Approximate values from a learned model

[ML-r²SCAN+U] AlV3O9 [C2/c, No. 15]: bulk modulus = 45.1 GPa
[ML-r²SCAN+rVV10] SrCdBr4 [I41/a, No. 88]: bulk modulus = 30.6 GPa
[ML-r²SCAN] Sn5Pd5Rh4Au2 [P4/mmm, No. 123]: bulk modulus = 166 GPa
[ML-r²SCAN] Pm9Ni5Au10 [P4/mmm, No. 123]: bulk modulus = 93 GPa
[ML-r²SCAN] ordered Rb0.25Li1.75SrS2 [P-3m1, No. 164]: bulk modulus = 43.3 GPa
[ML-r²SCAN] AgTi2Se4 [P2/m]: bulk modulus = 52 GPa
[ML-r²SCAN+rVV10] YHf2O5Br [P21/c]: bulk modulus = 82 GPa
[ML-r²SCAN] MnZn6Pt8Au [P1]: bulk modulus = 191 GPa
[ML-r²SCAN] GeSn2Se6 [C2/c, No. 15]: bulk modulus = 16.1 GPa
[ML-r²SCAN] NbSbO4 [C2/c, No. 15]: bulk modulus = 71 GPa
[ML-r²SCAN+U] SrCoIr2O6 [C2/c, No. 15]: bulk modulus = 129 GPa
[ML-r²SCAN] Li2Co4Ni8P7 [Fmmm]: bulk modulus = 178 GPa